Estimates, from a fitted model

For each compound: ML-estimated bandgap [eV]; ML-estimated thermal conductivity [W/(m K)]; ML-estimated dielectric constant
SrF3 (P63/m), 3.2 2.13 9.6
EuAs4S7, 1.5 1.10 16.6
BaAu2O3F2, 2.4 2.57 8.3
Zn$_{0.7}$Cd$_{0.3}$O, 2.7 12.3 9.0
KFe2LuO5, 1.8 4.63 18.8
Tb$_4$AlFeSbS$_{10}$, 1.3 0.95 17.2
CuGa0.82In0.18Se2, 1.5 3.50 10.8
Hg$_2$SbS$_{1.65}$Se$_{0.35}$I$_3$, 2.0 0.333 29.4